Surrogate-model predictions

BAs (F-43m), N(i)(0), zinc-blende / estimated HSE06 / diffusion barrier 1.57 eV
wurtzite AlN (P63mc), P on Al's site next to interstitial Be / estimated HSE06 (remark: shallow levels aren't counted) / thermodynamic +1/0 level above the valence band 3.42 eV
monoclinic HfO2, complex of sodium in place of one hafnium atom and yttrium substituting for hafnium / surrogate HSE06 / binding energy of the neutral pair 0.89 eV
sinoite (Si2N2O), O atom occupying a Si site paired with an O interstitial / surrogate HSE06 (remark: shallow levels aren't counted) / -4/-6 thermodynamic level (from VBM) 6.39 eV
rock-salt MgO, first-neighbour pair formed by N substituting for O and a single Lu atom replacing Mg / estimated HSE06 / pair binding energy at total charge +1 0.06 eV
GaN (P63mc), tellurium migration by the interstitial mechanism, wurtzite, charge +2 / ML-estimated r2SCAN / migration enthalpy 1.1 eV
zinc-blende SiGe (F-43m), Sn at a Ge site beside Sc replacing a Ge atom, an ordered alloy / ML-estimated HSE06 / binding energy of the -1 complex 0.01 eV
diamond, Ag at a C site next to Sn on the C site / surrogate HSE06 (remark: shallow levels aren't counted) / transition level above valence band (-1/-2) 5.04 eV